# A fitted model's guesses (not calculations)

## HfNi2Ga on top of GaN(10-10)
ML-r2SCAN with HSE06 band edges results
remark: this method failed a lab check
n-type barrier height: 0.79 eV

## Ni3Ce4Ge in Pmm2, (100)-oriented surface
ML-RPBE results
RPBE adsorption energy of O: -2.48 eV